| Crystal | Method | Result |
|---|---|---|
| cubic NaCl(110)/rhombohedral NaInSe<sub>2</sub>(01-12) | ML-r2SCAN+rVV10 with HSE06 band edges | VBO (NaCl − NaInSe<sub>2</sub>) -1.7 eV |
| Pnma BaCl2(100) on I-4 Cu2ZnGeTe4(001) | ML-r2SCAN+rVV10 with HSE06 band edges | VBO (BaCl<sub>2</sub> − Cu<sub>2</sub>ZnGeTe<sub>4</sub>) -3.3 eV |